Estimates from a network trained on simulations for real and hypothetical materials (not calculations):

Calculations on W3Pt2 (space group No. 71) with ML-r2SCAN yield a bulk/shear modulus ratio of 2.14.